Estimates for ideal, clean interfaces

ML-r²SCAN+rVV10 gives a Pm-3m CsHgF3(100)/R-3m MgAl2Se4(0001) stack a work of separation of 0.38 J/m².
ML-r²SCAN+rVV10 gives a P63/mmc Tc(0001)/P-3m1 PtSe2(0001) stack a work of separation of 1.88 J/m².
ML-r²SCAN+rVV10 gives an I41md NbAs(101)/P63/mmc Zr(10-10) stack a work of separation of 3.66 J/m².
ML-r²SCAN+rVV10 gives a Pm-3m RuAl(100)/Cmcm LaRh(010) stack a work of separation of 3.21 J/m².